ML-HSE06 + SOC gives the junction between Al0.0625Ga0.9375As0.5625Sb0.4375 and In0.0625Al0.5Ga0.4375As0.8125P0.1875 (substrate: InAs0.375P0.625(001)) (remark: this method failed a lab check) a conduction band offset (In0.0625Al0.5Ga0.4375As0.8125P0.1875 relative to Al0.0625Ga0.9375As0.5625Sb0.4375) of 0.2 eV.